1. ZrH on SiGe(001): ML-r2SCAN meta-GGA interface energy -0.3 J/m²